Approximate values from a learned model for possibly hypothetical materials.

We ran ML-r2SCAN+U on FeTiCrO6 (P42nm, no. 102) and found that its estimated V(∂Eg^dir/∂V) is -1.45 eV.
When Au2Tl3LuO4 (P2, no. 3) is calculated with ML-r2SCAN+rVV10, the estimated V(∂Eg^dir/∂V) is 2.36 eV.